Properties predicted by machine learning for real and hypothetical materials (not calculations):

ML-DFT-r2SCAN gives Pt2Ga (No. 225) a plasma frequency of 7.3 eV.